Estimates for ideal, clean interfaces

ML-predicted r²SCAN+rVV10 run on film of face-centered cubic Pt(100) on α-CaF2(111) (remark: this method failed a lab check: work of separation) finished: work of separation = 0.46 J/m²
ML-predicted r²SCAN+rVV10 run on P63/mmc Ti2AlN(10-10) on P42/mnm NiF2(110) (remark: this method failed a lab check: work of separation) finished: work of separation = 1.23 J/m²
ML-predicted r²SCAN+rVV10 run on Fm-3m Cu(100) on Pmn21 Cu3PSe4(010) (remark: this method failed a lab check: work of separation) finished: work of separation = 1.51 J/m²
ML-predicted r²SCAN+rVV10 run on film of monoclinic Ga2Se3(010) on cubic InAs(110) finished: work of separation = 0.62 J/m²
ML-predicted r²SCAN+rVV10 run on film of cubic Sc3InN(100) on fcc Cu(100) finished: work of separation = 2.74 J/m²
ML-predicted r²SCAN+rVV10 run on film of orthorhombic perovskite SrNbO3(010) on rhombohedral Ni3Se2(10-11) finished: work of separation = 1.64 J/m²
ML-predicted r²SCAN+rVV10 run on film of tetragonal Ta4N5(100) on trigonal BaMg2P2(10-11) (remark: this method failed a lab check: work of separation) finished: work of separation = 1.32 J/m²
ML-predicted r²SCAN+rVV10 run on Ce(111) on HfSiO4(100) (zircon structure) (remark: this method failed a lab check: a work of adhesion's change between two substrates) finished: work of separation = 1.54 J/m²
ML-predicted r²SCAN+rVV10 run on film of cubic Cu3Au(110) on orthorhombic HfSi(110) finished: work of separation = 3.16 J/m²
ML-predicted r²SCAN+rVV10 run on film of hexagonal TaS2(0001) on hexagonal close-packed Os(10-11) finished: work of separation = 2.14 J/m²
ML-predicted r²SCAN+rVV10 run on film of tetragonal NbRu(110) on hexagonal Li3As(10-11) (remark: this method failed a lab check: work of separation) finished: work of separation = 1.97 J/m²
ML-predicted r²SCAN+rVV10 run on film of 3C-Ag(110) on α-Ga(001) finished: work of separation = 1.61 J/m²